Estimated by a model fitted to DFT

## WSe2, La_i with charge +3, bulk 2H
ML-estimated HSE06 results
hopping barrier for long-range diffusion: 1.71 eV

## La2O3 in P-3m1, cadmium migration by the vacancy mechanism, hexagonal, on La's site, paired with a vacancy of La, charge -4
estimated r2SCAN results
migration barrier: 1.4 eV

## garnet Y3Al5O12, interstitial Cr atom in the +3 charge state
ML-r2SCAN results
migration energy: 1.18 eV

## orthorhombic YF3, -1 state of Ga_F with a neighbouring V_F
surrogate HSE06 results
migration enthalpy: 1.87 eV

## SiC, Si-site Zn with an adjacent Si vacancy, q = 0, 3C
surrogate HSE06 results
migration energy: 5.3 eV

## GaP, 0 state of Te on interstitial sites, zinc-blende
ML-predicted r2SCAN results
long-range migration barrier: 0.96 eV

## Sc2O3 in Ia-3, +1 state of Pt atom at an interstitial site, bixbyite
estimated HSE06 results
migration barrier: 1.55 eV

## ZnSe in F-43m, vacancy-mediated Ni_Zn (V_Zn partner) in charge state 0, zinc-blende
ML-predicted HSE06 results
migration barrier: 1.69 eV

## ZrO2 in P21/c, Nb migration by the interstitial mechanism, monoclinic, charge +3
ML-predicted HSE06 results
hopping barrier for long-range diffusion: 2.35 eV

## YOF in R-3m, interstitial manganese diffusion, rhombohedral, charge 0
surrogate r2SCAN results
long-range migration barrier: 1.71 eV

## Al2O3 in R-3c, migration of interstitial Mn, corundum, charge +4
surrogate r2SCAN results
migration barrier: 3.7 eV

## SrTiO3 in I4/mcm, As_i carrying total charge +5, tetragonal
surrogate r2SCAN results
diffusion barrier: 1.81 eV

## HfO2, Sc atom at an interstitial site with charge +3, monoclinic
ML-r2SCAN results
energy barrier for diffusion (excluding formation): 2.59 eV

## fluorite-type CoSi2, Si-site Nb with an adjacent Si vacancy
surrogate r2SCAN results
long-range migration barrier: 2.15 eV

## GaN in P63mc, Cd in interstitial configuration carrying total charge +2, wurtzite
surrogate r2SCAN results
kinetic barrier to long-range diffusion: 1 eV

## CaF2, As_i^-1, fluorite-type
ML-r2SCAN results
migration barrier: 0.73 eV